KPH2 (space group No. 59) was studied in ML-DFT-r2SCAN, where its DOS effective mass m*_DOS (holes) equals 1.44 m_0.

Within ML-DFT-r2SCAN, RaMg2Zn3SiIrO10 (space group No. 160) is found to have a DOS effective mass m*_DOS (holes) of 5.1 m_0.

Sr2ScRuO6 (space group No. 14) was studied in ML-DFT-r2SCAN, where its DOS effective mass m*_DOS (holes) equals 3.33 m_0.

Within ML-DFT-r2SCAN, Fr3Pb2F7 (space group No. 139) is found to have a DOS effective mass m*_DOS (holes) of 1.01 m_0.

C18H15AgN4O4 (space group No. 2) was studied in ML-r²SCAN+rVV10, where its DOS effective mass m*_DOS (holes) equals 8.8 m_0.

Li2SnTeO6 (space group No. 146) was studied in ML-DFT-r2SCAN, where its DOS effective mass m*_DOS (holes) equals 13.8 m_0.

CsLu(SeO4)2 (space group No. 164) was studied in ML-DFT-r2SCAN, where its DOS effective mass m*_DOS (holes) equals 12.4 m_0.

Within ML-DFT-r2SCAN, BaLa2H8 (space group No. 71) is found to have a DOS effective mass m*_DOS (holes) of 1.01 m_0.

KBa4CuRe2HgO14 (space group No. 12) was studied in ML-r²SCAN+U, where its DOS effective mass m*_DOS (holes) equals 6.4 m_0.

Cu5Al5SiO12 (space group No. 148) was studied in ML-r²SCAN+U, where its DOS effective mass m*_DOS (holes) equals 16.7 m_0.

Within ML-r²SCAN+rVV10, RbTlCl3 (space group No. 148) is found to have a DOS effective mass m*_DOS (holes) of 4.5 m_0.

Within ML-r²SCAN+rVV10, ordered Cs0.5Na0.5BiBr4 (space group No. 10) is found to have a DOS effective mass m*_DOS (holes) of 4.0 m_0.